Neural-network predictions for known or invented materials.

| compound | symmetry | theory | static dielectric constant |
|---|---|---|---|
| orthorhombic WSrON₂ | Pna2₁, No. 33 | ML-HSE06 | 38.5 |
| tetragonal VTiScO₄ | P4₁, No. 76 | ML-r²SCAN+U and HSE06 | 14.3 |